compound, symmetry, functional, static dielectric constant
Hf2Ga3Fe3W3O22, Cmc21, ML-r²SCAN+U and HSE06, 23.5